Estimates for ideal, clean interfaces

With ML-predicted r2SCAN+rVV10, we obtain for orthorhombic In4Se3(010) covered by hexagonal WN(0001) (remark: this method failed a lab check: work of separation) an ideal work of separation of 2 J m-2. With ML-predicted r2SCAN+rVV10, we obtain for body-centered cubic Nb(100) covered by hexagonal Zr5Al3C(10-10) an ideal work of separation of 3.5 J m-2. Calculations on tetragonal XeIF7(001) covered by orthorhombic MoO3(100) with ML-predicted r2SCAN+rVV10 yield an ideal work of separation of 0.1 J m-2. Calculations on P-6m2 MoC(10-10) on Fm-3m LiBr(100) with ML-predicted r2SCAN+rVV10 (remark: this method failed a lab check: work of separation) yield an ideal work of separation of 0.3 J m-2. Calculations on cubic LaRu2(100) covered by hexagonal Mg(0001) with ML-predicted r2SCAN+rVV10 yield an ideal work of separation of 2.3 J m-2. With ML-predicted r2SCAN+rVV10, we obtain for trigonal MgCl2(0001) covered by tetragonal CoPt(100) (remark: this method failed a lab check: work of separation) an ideal work of separation of 0.4 J m-2. With ML-predicted r2SCAN+rVV10, we obtain for cubic LiZn(111) covered by hexagonal NbN(10-11) an ideal work of separation of 2.5 J m-2. Calculations on Pmmn Cu3Sn(001) on Fm-3m LaSe(100) with ML-predicted r2SCAN+rVV10 yield an ideal work of separation of 1.5 J m-2. With ML-predicted r2SCAN+rVV10, we obtain for Fm-3m ZrN(100) on P63/mmc Zr(10-10) an ideal work of separation of 2.8 J m-2. Calculations on chalcopyrite MgGeAs2(100) covered by tetragonal CaHI(001) with ML-predicted r2SCAN+rVV10 yield an ideal work of separation of 0.2 J m-2. Calculations on hexagonal MoS2(0001) covered by tetragonal Mn2Au(001) with ML-predicted r2SCAN+rVV10 (remark: this method failed a lab check: work of separation) yield an ideal work of separation of 1.2 J m-2. With ML-predicted r2SCAN+rVV10, we obtain for orthorhombic Hf3AlN(010) covered by cubic ErSb(100) an ideal work of separation of 2.3 J m-2. Calculations on monoclinic Ga2Se3(010) covered by orthorhombic Cu3Ge(001) with ML-predicted r2SCAN+rVV10 (remark: this method failed a lab check: work of separation) yield an ideal work of separation of 0.9 J m-2. Calculations on Ba(110)/rhenium diboride-type ReB2(10−10) with ML-predicted r2SCAN+rVV10 (remark: this method has passed no lab check, and failed one on pairs that react) yield an ideal work of separation of 2.5 J m-2. With ML-predicted r2SCAN+rVV10, we obtain for Pbcn W2C(010) on P3121 AlAsO4(01-12) (remark: this method failed a lab check: work of separation) an ideal work of separation of 2.8 J m-2. Calculations on orthorhombic PtF4(100) covered by hexagonal ZrB2(0001) with ML-predicted r2SCAN+rVV10 (remark: this method failed a lab check: work of separation) yield an ideal work of separation of 7.1 J m-2. With ML-predicted r2SCAN+rVV10, we obtain for rhombohedral GeSb2Te4(0001) covered by cubic VN(100) (remark: this method failed a lab check: work of separation) an ideal work of separation of 0.6 J m-2. Calculations on trigonal BaZnO2(0001) covered by face-centered cubic Rh(111) with ML-predicted r2SCAN+rVV10 (remark: this method failed a lab check: work of separation) yield an ideal work of separation of 1.1 J m-2. Calculations on cubic PbTiO3(110) covered by cubic SrS(100) with ML-predicted r2SCAN+rVV10 yield an ideal work of separation of 0.9 J m-2. With ML-predicted r2SCAN+rVV10, we obtain for cubic Ti2C(111) covered by tetragonal TiH2(101) an ideal work of separation of 4 J m-2. With ML-predicted r2SCAN+rVV10, we obtain for rhombohedral B6P(01-12) covered by B2 TmTl(111) (remark: this method failed a lab check: work of separation) an ideal work of separation of 2.7 J m-2. Calculations on α-V3S(100) covered by orthorhombic V2B3(010) with ML-predicted r2SCAN+rVV10 yield an ideal work of separation of 4.5 J m-2. With ML-predicted r2SCAN+rVV10, we obtain for monoclinic Pd7Se2(001) covered by cubic Nb3Sn(110) an ideal work of separation of 4.6 J m-2. With ML-predicted r2SCAN+rVV10, we obtain for cubic CdSe(111)A covered by hexagonal TaS2(0001) (remark: this method failed a lab check: work of separation) an ideal work of separation of 0.4 J m-2. Calculations on B1 MgO(100) covered by B2 TbZn(110) with ML-predicted r2SCAN+rVV10 (remark: this method failed a lab check: work of separation) yield an ideal work of separation of 0.9 J m-2. With ML-predicted r2SCAN+rVV10, we obtain for orthorhombic GeSe(001) covered by cubic ScPd3(110) (remark: this method failed a lab check: work of separation) an ideal work of separation of 2.4 J m-2. Calculations on Fm-3m YB12(110) on P63/mmc Ti2AlC(0001) with ML-predicted r2SCAN+rVV10 yield an ideal work of separation of 5.5 J m-2. Calculations on face-centered cubic Pb(100) covered by cubic LuRh2(100) with ML-predicted r2SCAN+rVV10 yield an ideal work of separation of 2.5 J m-2. Calculations on trigonal Ti6O(10-10) covered by hexagonal AuSn(10-10) with ML-predicted r2SCAN+rVV10 yield an ideal work of separation of 3.3 J m-2. With ML-predicted r2SCAN+rVV10, we obtain for CuAu(101)/CuAl2-type Ni2B(112) (remark: this method has passed no lab check, and failed one on pairs that react) an ideal work of separation of 3 J m-2. Calculations on cubic ZrRu(111) covered by cubic AcH2(111) with ML-predicted r2SCAN+rVV10 yield an ideal work of separation of 2.6 J m-2. Calculations on Fm-3m Ir2P(110) on I-42m Ag2ZnSnS4(001) with ML-predicted r2SCAN+rVV10 (remark: this method failed a lab check: work of separation) yield an ideal work of separation of 1.6 J m-2.